Values estimated by a neural network for known or invented materials (not first-principles results):

ML-r²SCAN+rVV10 with HSE06 band edges gives the ZrSiSe/single-layer HfS2 junction (remark: this method failed a lab check) an n-type Schottky barrier height of 0.29 eV. ML-r²SCAN+rVV10 with HSE06 band edges gives the In(101)/single-layer MoTe2 junction (remark: this method failed a lab check) an n-type Schottky barrier height of 0.36 eV.